Surrogate-model predictions

At the ML-predicted HSE06 level, As substituting for N and the Y_Ga substitutional defect on neighbouring sites in wurtzite GaN shows a charge-neutral pair binding energy of -0.37 eV. At the ML-HSE06 level, Nb migration by the vacancy mechanism in Al2O3 in R-3c (corundum, on Al's site, paired with a vacancy of Al, charge -2) shows a hopping barrier for long-range diffusion of 2.61 eV. According to surrogate HSE06, substitutional As on the Si site and one C atom in an interstitial position on neighbouring sites in α-quartz SiO2 has a binding energy of the complex formed via As_Si(-1) + C_i(0) → As_Si–C_i(-1) of 2.03 eV. At the ML-HSE06 level, Be on W's site next to Cl on Se's site in 2H-WSe2 in P63/mmc shows a binding energy (positive if they attract) (Fermi level at the conduction band's bottom) of 1.86 eV. At the ML-HSE06 level, Cl migration by the vacancy mechanism in Sc2O3 in Ia-3 (bixbyite, on O's site, paired with a vacancy of O, charge +3) shows a diffusion barrier of 1.81 eV. According to estimated HSE06, the first-neighbour pair formed by the Al_In substitutional defect and one Mo atom in place of a host In atom in bixbyite In2O3 has a E_B (neutral) of 0.01 eV. According to ML-predicted r2SCAN, Fe_i carrying total charge +1 in GeO2 in P3121 (α-quartz) has a migration barrier of 0.23 eV. At the ML-estimated r2SCAN level, the 0 state of Zr on interstitial sites in La2O3 in P-3m1 (hexagonal) shows a hopping barrier for long-range diffusion of 1.35 eV.